{"formula": "ReO3 on Ga2AsP(001)", "xc": "ML-r2SCAN", "specific interfacial energy [J/m2]": -0.81}
{"formula": "Ga₂AsP(001) with a PtSn overlayer", "xc": "ML-r2SCAN", "specific interfacial energy [J/m2]": 0.89}
{"formula": "Ge(001) with a ZrAs overlayer", "xc": "ML-r2SCAN", "specific interfacial energy [J/m2]": 0.93}
{"formula": "Ni3Sn4 on InAlAs2(001)", "xc": "ML-r2SCAN", "specific interfacial energy [J/m2]": 0.87}
{"formula": "diamond(111) with a Ta₂Si overlayer", "xc": "ML-r2SCAN", "specific interfacial energy [J/m2]": 3.59}
{"formula": "3C-SiC(001) with a TaV₂ overlayer", "xc": "ML-r2SCAN", "specific interfacial energy [J/m2]": 1.46}
{"formula": "GaSb(110) with a Zr₅Pb₃ overlayer", "xc": "ML-r2SCAN", "specific interfacial energy [J/m2]": -0.10}
{"formula": "InAlP₂(001) with a NbPt₂ overlayer", "xc": "ML-r2SCAN", "specific interfacial energy [J/m2]": 0.76}